Sc6TeO12 (R-3); ML-r2SCAN; ε∞ 4.30
ScFeH6O6 (P6_3/m); ML-r2SCAN; ε∞ 3.31
CaCrP4O12 (I4_1/acd); ML-HSE06, on the structure from r²SCAN+U; ε∞ 2.49
spinel CdSc2Se4; ML-HSE06; ε∞ 6.99
Sr2P2Se6 (P2_1/c); ML-r²SCAN and r²SCAN+rVV10; ε∞ 5.73
La2GaAlO6 (C2/m); ML-r2SCAN; ε∞ 4.51
KRbPdPbN6O12 (Fmmm); ML-r²SCAN and HSE06; ε∞ 2.83
Rb2TiAl2P4 (P4_2/mcm); ML-r2SCAN; electronic part of the relative permittivity at the r²SCAN level 6.78